# Properties predicted by machine learning for known or invented materials (not simulated directly)

| compound | symmetry | theory | rms band velocity at the Fermi level [×10⁵ m/s] |
|---|---|---|---|
| NbCo<sub>2</sub>Er<sub>4</sub>Ge<sub>4</sub> | #12 | ML-r²SCAN | 2.12 |
| Al<sub>2</sub>InSc<sub>3</sub> | #123 | ML-r²SCAN | 4.32 |
| Rb3Mg2Sb4 | C2/m | ML-r²SCAN+rVV10 | 3.68 |
| Ca2MgIn3 | Fmmm | ML-r²SCAN | 6.41 |
| Ni<sub>8</sub>GaScY<sub>7</sub> | #194 | ML-r²SCAN | 2.41 |
| Pt<sub>5</sub>Ir<sub>10</sub>Zn<sub>9</sub> | #9 | ML-r²SCAN | 3.01 |
| Ga<sub>2</sub>YP | #123 | ML-r²SCAN | 9.9 |
| ZnTi<sub>4</sub>N<sub>2</sub>Se | #187 | ML-r²SCAN | 3.01 |
| GaAg<sub>6</sub>Y<sub>12</sub> | #204 | ML-r²SCAN | 1.78 |
| Ga<sub>2</sub>Mg<sub>3</sub>Pd<sub>2</sub> | #38 | ML-r²SCAN | 8.7 |
| ZrCoSn | F-43m | ML-r²SCAN | 2.16 |
| La3P2Ru | P-3m1 | ML-r²SCAN+rVV10 | 3.11 |
| Ag5In7 | I4mm | ML-r²SCAN | 10.4 |
| Au<sub>4</sub>Ge<sub>2</sub>Te<sub>3</sub> | #12 | ML-r²SCAN+rVV10 | 7.62 |
| CuAuHfSc | #216 | ML-r²SCAN | 4.57 |
| Au<sub>2</sub>Fe<sub>5</sub>Ga<sub>2</sub>V<sub>4</sub>Mg<sub>6</sub> | #166 | ML-r²SCAN | 2.71 |
| Ga<sub>2</sub>AgMn | #123 | ML-r²SCAN | 8.4 |
| Ga<sub>4</sub>TiSc | #71 | ML-r²SCAN | 5.13 |
| Pt<sub>11</sub>Sn<sub>4</sub>Zn<sub>3</sub>Y<sub>2</sub> | #2 | ML-r²SCAN | 4.97 |
| HfZnAuIn | I-4m2 | ML-r²SCAN | 6.63 |
| MoCuTe<sub>2</sub> | #115 | ML-r²SCAN+rVV10 | 3.09 |
| Y8Al2Ga2Ge5 | P2/m | ML-r²SCAN | 3.44 |
| Au2GaAl | Imm2 | ML-r²SCAN | 10.9 |
| Pd<sub>5</sub>RhW<sub>2</sub> | #38 | ML-r²SCAN | 3.36 |
| Zn<sub>4</sub>ZrY<sub>3</sub> | #123 | ML-r²SCAN | 3.17 |
| SnRhSr<sub>4</sub> | #15 | ML-r²SCAN | 3.14 |
| Pt<sub>3</sub>La<sub>5</sub> | #65 | ML-r²SCAN | 3.08 |
| NbHf<sub>2</sub>Na<sub>2</sub>SiSb<sub>2</sub> | #63 | ML-r²SCAN | 3.79 |
| LiRh<sub>3</sub>Ba<sub>2</sub>Si<sub>2</sub> | #156 | ML-r²SCAN | 4.90 |
| Ga<sub>16</sub>Pt<sub>7</sub>Ti<sub>6</sub> | #225 | ML-r²SCAN | 3.18 |
| Ti2Os3As | P-3m1 | ML-r²SCAN | 3.28 |
| Ni<sub>2</sub>Zr<sub>2</sub>Mg<sub>3</sub> | #12 | ML-r²SCAN | 3.60 |